ML estimates (not simulated directly):

We ran ML-r²SCAN on the (121) surface of Rh4Ir [I4/m] and found that its r²SCAN ΔE_ads(F) is 0.04 eV.
We ran ML-r2SCAN and HSE06 on Ca2 Ge1 Te4 [P2₁, No. 4] and found that its high-frequency relative permittivity is 7.42.
We ran ML-HSE06 + SOC on an InAs/Hg₀.₃₁₂₅Zn₀.₆₈₇₅Se₀.₁₂₅Te₀.₈₇₅ heterostructure, pseudomorphic on In₀.₇₅Al₀.₂₅As(001) (remark: this method failed a lab check) and found that its band offset VBM(InAs) − VBM(Hg₀.₃₁₂₅Zn₀.₆₈₇₅Se₀.₁₂₅Te₀.₈₇₅) is -0.15 eV.
We ran ML-r²SCAN on Lu3Rh2Cu [Cmmm] and found that its modulus of elasticity in shear is 44.5 GPa.
When LaRh [Pm-3m] is calculated with ML-r²SCAN, the Drude plasma frequency calculated with r2SCAN is 4.02 eV.
We ran ML-r²SCAN on Ga5 Sc6 Y1 [Cmmm, No. 65] and found that its modulus of elasticity in shear is 39.1 GPa.
When the (0001) surface of BaSnTeO6 [P-31c] is calculated with ML-r²SCAN, the E_surf is 0.81 J/m2.
We ran ML-r2SCAN+rVV10 with HSE06 band edges on Ce(001) on In2O3(01−12) (corundum structure) and found that its electron injection barrier is -0.73 eV.
We ran ML-HSE on In5 Li5 Mg2 Ni3 O15 [Cm, No. 8] and found that its predicted band gap is 3.37 eV.
We ran ML-r2SCAN+rVV10 with HSE06 band edges on monolayer GeS on Ru(10-10) (remark: this method failed a lab check) and found that its electron injection barrier is 0.69 eV.
We ran an ML model of a dielectric-dependent hybrid + SOC on β-Al0.5Ga1.5O3/β-Al0.75In0.5Ga0.75O3 on β-Al0.5Ga1.5O3(−201) (remark: this method failed a lab check) and found that its band offset CBM(β-Al₀.₇₅In₀.₅Ga₀.₇₅O₃) − CBM(β-Al₀.₅Ga₁.₅O₃) is -0.21 eV.
We ran ML-r2SCAN+rVV10 with HSE06 band edges on a film of α-Ta(110) on orthorhombic RuAs₂(101) (remark: this method failed a lab check) and found that its electron injection barrier is 0.43 eV.
When hafnium scandium zirconium lanthanum oxynitride glass (Hf₀.₂₉Sc₀.₂₅Zr₀.₂₄La₀.₂₂O₀.₇₀₆N₀.₇₀₆) is calculated with ML-r2SCAN+rVV10 (remark: a learned potential made the glass), the formation energy is -2.69 eV atom⁻¹.
When a cubic LiI(100)/TiO₂(110) [P4₂/mnm] junction is calculated with ML-r2SCAN+rVV10 with HSE06 band edges, the band offset VBM(LiI) − VBM(TiO₂) is 2.02 eV.
When B1 Cr9 Ga2 Pt6 [P1, No. 1] is calculated with ML-r²SCAN, the modulus of elasticity in shear is 74 GPa.
When I1 Sb1 Se4 [P1̄, No. 2] is calculated with ML-r2SCAN+rVV10, the predicted band gap is 1.10 eV.